Predictions of a model fitted to DFT

Pb2Se3 (space group #15), V_Se, growth conditions most conducive to defect formation by ML-r2SCAN+rVV10 with HSE06 band edges (remark: further charges may be stable) → energy of defect formation with the Fermi level at the gap centre 0.55 eV
Sr4SbAsO (space group #107), Cl_i, growth conditions most conducive to defect formation by ML-r2SCAN+rVV10 with HSE06 band edges (remark: further charges may be stable) → energy of defect formation with the Fermi level at the gap centre 1.56 eV
InAs (space group #216), Mg_In, growth conditions most conducive to defect formation by ML-r2SCAN with HSE06 band edges (remark: further charges may be stable) → energy of defect formation with the Fermi level at the gap centre 0.59 eV
HfHg2S2 (space group #166), Pd_Hg by an ML model of the study of a defect (r2SCAN+rVV10, against HSE06's band edges, with one trapped carrier's self-interaction removed) (remark: further charges may be stable) → E_f(defect) at E_F = (E_V + E_C)/2 for the most favorable chemical potentials 1.14 eV
Al2Ba2O5 (space group P-1), Cl on O's site, in the growth that favours it most by ML-r2SCAN with HSE06 band edges (remark: further charges may be stable) → energy of defect formation with the Fermi level at the gap centre 1.01 eV
EuBS3O12 (space group #15), Fe_B, growth conditions most conducive to defect formation by ML-r2SCAN with HSE06 band edges (remark: further charges may be stable) → energy of defect formation with the Fermi level at the gap centre 0.83 eV
InSiSe3 (space group #162), Si_i, growth conditions most conducive to defect formation by ML-r2SCAN with HSE06 band edges (remark: further charges may be stable) → energy of defect formation with the Fermi level at the gap centre 1.59 eV
CdCuAgGeSe4 (space group #82), Si_Cd, growth conditions most conducive to defect formation by ML-r2SCAN+rVV10 with HSE06 band edges (remark: further charges may be stable) → energy of defect formation with the Fermi level at the gap centre 1.31 eV